Approximate values from a learned model for real and hypothetical materials:

| formula | functional | remark | refractive index n at λ = 633 nm |
|---|---|---|---|
| amorphous Hf97Ti3 oxide | ML-r2SCAN with HSE06's shift | a learned potential made the glass; this method failed a lab check | 2.104 |
| amorphous Si49C27Ta15O9 at 2.235 g/cm³ | ML-r2SCAN with HSE06's shift | a learned potential made the glass; this method failed a lab check | 2.93 |
| amorphous Al91Si9 oxide | ML-r2SCAN with HSE06's shift | a learned potential made the glass; this method failed a lab check | 1.661 |
| TiO₂-Al₂O₃-Ta₂O₅-GeO₂ glass (13.3 mol% GeO₂, 11.5 mol% Al₂O₃ and 9.7 mol% Ta₂O₅, balance TiO₂) | ML-r2SCAN with HSE06's shift | a learned potential made the glass; this method failed a lab check | 2.149 |
| Ga₂O₃-Al₂O₃-B₂O₃-Nb₂O₅ glass (18 mol% Al₂O₃, 18 mol% B₂O₃ and 11 mol% Nb₂O₅, balance Ga₂O₃) | ML-r2SCAN with HSE06's shift | a learned potential made the glass; this method failed a lab check | 1.814 |
| amorphous Sb73P16Al11 oxide | ML-r2SCAN with HSE06's shift | a learned potential made the glass; this method failed a lab check | 1.925 |
| TiO₂/Na₂O-doped SiO₂ glass (16.7 mol% TiO₂ and 4.2 mol% Na₂O) | ML-r2SCAN with HSE06's shift | a learned potential made the glass; this method failed a lab check | 1.572 |
| amorphous Zr46La23Ti19Si12 oxide | ML-r2SCAN with HSE06's shift | a learned potential made the glass; this method failed a lab check | 2.099 |
| amorphous Al90Ta10 oxide | ML-r2SCAN with HSE06's shift | a learned potential made the glass; this method failed a lab check | 1.740 |
| TeO₂-SiO₂-WO₃ glass (23 mol% SiO₂ and 9 mol% WO₃, balance TeO₂) | ML-r2SCAN with HSE06's shift | a learned potential made the glass; this method failed a lab check | 2.027 |
| B₂O₃-BaO-Lu₂O₃-SiO₂ glass (32.3 mol% BaO, 16.2 mol% Lu₂O₃ and 13.8 mol% SiO₂, balance B₂O₃) | ML-r2SCAN with HSE06's shift | a learned potential made the glass; this method failed a lab check | 1.693 |
| amorphous Ge39Ni32La29 oxide | ML-r2SCAN with HSE06's shift | a learned potential made the glass; this method failed a lab check | 1.931 |
| In₂O₃-SnO₂-Ga₂O₃-ZnO glass (30.9 mol% In₂O₃, 16.2 mol% Ga₂O₃ and 10.3 mol% ZnO, balance SnO₂) | ML-r2SCAN with HSE06's shift | a learned potential made the glass; this method failed a lab check | 2.064 |
| Hf₀.₇₃Al₀.₂₇O₀.₅₇N₀.₈₆ glass | ML-r2SCAN with HSE06's shift | a learned potential made the glass; this method failed a lab check | 2.424 |
| Hf₀.₈₉Lu₀.₀₆Sr₀.₀₅O₀.₇₇N₀.₇₇ glass | ML-r2SCAN with HSE06's shift | a learned potential made the glass; this method failed a lab check | 2.446 |
| SiO₂-Al₂O₃-ZrO₂ glass (14.6 mol% ZrO₂ and 12.4 mol% Al₂O₃, balance SiO₂) | ML-r2SCAN with HSE06's shift | a learned potential made the glass; this method failed a lab check | 1.576 |
| WO₃-TeO₂-SnO₂ glass (32 mol% TeO₂ and 25 mol% SnO₂, balance WO₃) | ML-r2SCAN with HSE06's shift | a learned potential made the glass; this method failed a lab check | 2.014 |
| amorphous Hf52Sn48 oxynitride with 8% N | ML-r2SCAN with HSE06's shift | a learned potential made the glass; this method failed a lab check | 2.132 |
| amorphous Si57Al43 oxynitride with 33% N | ML-r2SCAN with HSE06's shift | a learned potential made the glass; this method failed a lab check | 1.739 |
| Zr₀.₃₉Hf₀.₃₄La₀.₂Mg₀.₀₇O₀.₉₂N₀.₆₁ glass | ML-r2SCAN with HSE06's shift | a learned potential made the glass; this method failed a lab check | 2.404 |
| Nb₀.₄₄Zr₀.₃₄Hf₀.₂₂O₂.₀₆N₀.₁₁ glass | ML-r2SCAN with HSE06's shift | a learned potential made the glass; this method failed a lab check | 2.230 |
| HfO₂-doped Ta₂O₅ glass (19.8 mol% HfO₂) | ML-r2SCAN with HSE06's shift | a learned potential made the glass; this method failed a lab check | 2.102 |
| Ta₂O₅-La₂O₃-Ga₂O₃ glass (28 mol% La₂O₃ and 21 mol% Ga₂O₃, balance Ta₂O₅) | ML-r2SCAN with HSE06's shift | a learned potential made the glass; this method failed a lab check | 2.034 |
| ZrO₂-Y₂O₃-TiO₂ glass (16.9 mol% TiO₂ and 13 mol% Y₂O₃, balance ZrO₂) | ML-r2SCAN with HSE06's shift | a learned potential made the glass; this method failed a lab check | 2.169 |